Estimates from a network trained on simulations

We ran ML-r²SCAN on Pd8AgBi2 (C2/m) and found that its ε2^inter(3 eV) is 11.3.

When Ag6Cr10B (P-31m, trigonal) is calculated with ML-r²SCAN, the ε2^inter(3 eV) is 13.7.

When Au5In3MnScCa4 (Pmmm, orthorhombic) is calculated with ML-r²SCAN, the ε2^inter(3 eV) is 8.4.

We ran ML-r²SCAN on Mg5Al3NiTeRh5 (I-4m2) and found that its ε2^inter(3 eV) is 9.8.